{"compound": "amorphous 79Al2O3-21La2O3 (mol%)", "method": "ML-r²SCAN with HSE06's shift", "remark": "a learned potential made the glass; this method failed a lab check", "index of refraction at 633 nm": 1.767}
{"compound": "amorphous 62.6Ta2O5-22.8TiO2-14.6SiO2 (mol%)", "method": "ML-r²SCAN with HSE06's shift", "remark": "a learned potential made the glass; this method failed a lab check", "index of refraction at 633 nm": 2.079}
{"compound": "amorphous Fe65Co35 oxide", "method": "ML-r²SCAN with HSE06's shift", "remark": "a learned potential made the glass; this method failed a lab check", "index of refraction at 633 nm": 2.077}
{"compound": "amorphous 40.2SiO2-14.9Al2O3-28.7TiO2-16.1SrO (mol%)", "method": "ML-r²SCAN with HSE06's shift", "remark": "a learned potential made the glass; this method failed a lab check", "index of refraction at 633 nm": 1.741}
{"compound": "amorphous La91Hf9 oxynitride with 8% N", "method": "ML-r²SCAN with HSE06's shift", "remark": "a learned potential made the glass; this method failed a lab check", "index of refraction at 633 nm": 2.151}
{"compound": "amorphous 64.8SnO2-25.3SiO2-9.9In2O3 (mol%)", "method": "ML-r²SCAN with HSE06's shift", "remark": "a learned potential made the glass; this method failed a lab check", "index of refraction at 633 nm": 1.935}
{"compound": "amorphous B57W38Al5 oxide", "method": "ML-r²SCAN with HSE06's shift", "remark": "a learned potential made the glass; this method failed a lab check", "index of refraction at 633 nm": 1.694}
{"compound": "amorphous Si0.5B0.27Ca0.23O1.014N0.414", "method": "ML-r²SCAN with HSE06's shift", "remark": "a learned potential made the glass; this method failed a lab check", "index of refraction at 633 nm": 1.683}
{"compound": "amorphous Si0.51Mg0.49O0.323N0.791", "method": "ML-r²SCAN with HSE06's shift", "remark": "a learned potential made the glass; this method failed a lab check", "index of refraction at 633 nm": 1.915}
{"compound": "amorphous Hf54Sr29La17 oxide", "method": "ML-r²SCAN with HSE06's shift", "remark": "a learned potential made the glass; this method failed a lab check", "index of refraction at 633 nm": 1.967}
{"compound": "amorphous 91.8SiO2-3.1P2O5-5.2ZnO (mol%)", "method": "ML-r²SCAN with HSE06's shift", "remark": "a learned potential made the glass; this method failed a lab check", "index of refraction at 633 nm": 1.474}
{"compound": "amorphous Si57Ca24Y19 oxide", "method": "ML-r²SCAN with HSE06's shift", "remark": "a learned potential made the glass; this method failed a lab check", "index of refraction at 633 nm": 1.660}
{"compound": "amorphous Si69La19Ca12 oxynitride with 20% N", "method": "ML-r²SCAN with HSE06's shift", "remark": "a learned potential made the glass; this method failed a lab check", "index of refraction at 633 nm": 1.757}
{"compound": "amorphous 38.9Ta2O5-50SiO2-11.1WO3 (mol%)", "method": "ML-r²SCAN with HSE06's shift", "remark": "a learned potential made the glass; this method failed a lab check", "index of refraction at 633 nm": 1.854}
{"compound": "amorphous Si91Al6B3 oxide", "method": "ML-r²SCAN with HSE06's shift", "remark": "a learned potential made the glass; this method failed a lab check", "index of refraction at 633 nm": 1.469}
{"compound": "amorphous 55.6ZrO2-11.1La2O3-18.9HfO2-14.4SiO2 (mol%)", "method": "ML-r²SCAN with HSE06's shift", "remark": "a learned potential made the glass; this method failed a lab check", "index of refraction at 633 nm": 2.057}
{"compound": "amorphous Si80La20 oxynitride with 56% N", "method": "ML-r²SCAN with HSE06's shift", "remark": "a learned potential made the glass; this method failed a lab check", "index of refraction at 633 nm": 1.929}
{"compound": "amorphous B61Mg39 oxynitride with 30% N", "method": "ML-r²SCAN with HSE06's shift", "remark": "a learned potential made the glass; this method failed a lab check", "index of refraction at 633 nm": 1.686}
{"compound": "amorphous Mg42Al30Si28 oxide", "method": "ML-r²SCAN with HSE06's shift", "remark": "a learned potential made the glass; this method failed a lab check", "index of refraction at 633 nm": 1.616}
{"compound": "amorphous 50.5SiO2-41.9GeO2-7.5Y2O3 (mol%)", "method": "ML-r²SCAN with HSE06's shift", "remark": "a learned potential made the glass; this method failed a lab check", "index of refraction at 633 nm": 1.614}
{"compound": "amorphous 71.8HfO2-16Nb2O5-12.2Ta2O5 (mol%)", "method": "ML-r²SCAN with HSE06's shift", "remark": "a learned potential made the glass; this method failed a lab check", "index of refraction at 633 nm": 2.131}
{"compound": "amorphous Ta39Y23Si21P17 oxide", "method": "ML-r²SCAN with HSE06's shift", "remark": "a learned potential made the glass; this method failed a lab check", "index of refraction at 633 nm": 1.837}
{"compound": "amorphous Zr43La37Ti20 oxynitride with 40% N", "method": "ML-r²SCAN with HSE06's shift", "remark": "a learned potential made the glass; this method failed a lab check", "index of refraction at 633 nm": 2.452}
{"compound": "amorphous 41.8La2O3-31.2ZrO2-27BaO (mol%)", "method": "ML-r²SCAN with HSE06's shift", "remark": "a learned potential made the glass; this method failed a lab check", "index of refraction at 633 nm": 2.045}
{"compound": "amorphous Sb62In27P11 oxide", "method": "ML-r²SCAN with HSE06's shift", "remark": "a learned potential made the glass; this method failed a lab check", "index of refraction at 633 nm": 1.987}
{"compound": "amorphous Hf47Co31Al22 oxide", "method": "ML-r²SCAN with HSE06's shift", "remark": "a learned potential made the glass; this method failed a lab check", "index of refraction at 633 nm": 2.015}
{"compound": "amorphous 34.2Y2O3-36.2MgO-29.5HfO2 (mol%)", "method": "ML-r²SCAN with HSE06's shift", "remark": "a learned potential made the glass; this method failed a lab check", "index of refraction at 633 nm": 1.958}
{"compound": "amorphous 83TeO2-9.4Ga2O3-7.6Al2O3 (mol%)", "method": "ML-r²SCAN with HSE06's shift", "remark": "a learned potential made the glass; this method failed a lab check", "index of refraction at 633 nm": 2.052}
{"compound": "amorphous Sn33Si32In19Se16 oxide", "method": "ML-r²SCAN with HSE06's shift", "remark": "a learned potential made the glass; this method failed a lab check", "index of refraction at 633 nm": 1.820}
{"compound": "amorphous Pb48Si30Ti22 oxide", "method": "ML-r²SCAN with HSE06's shift", "remark": "a learned potential made the glass; this method failed a lab check", "index of refraction at 633 nm": 2.081}
{"compound": "amorphous 63.9Ta2O5-36.1PbO (mol%)", "method": "ML-r²SCAN with HSE06's shift", "remark": "a learned potential made the glass; this method failed a lab check", "index of refraction at 633 nm": 2.137}
{"compound": "amorphous 48Ta2O5-33Al2O3-19B2O3 (mol%)", "method": "ML-r²SCAN with HSE06's shift", "remark": "a learned potential made the glass; this method failed a lab check", "index of refraction at 633 nm": 1.864}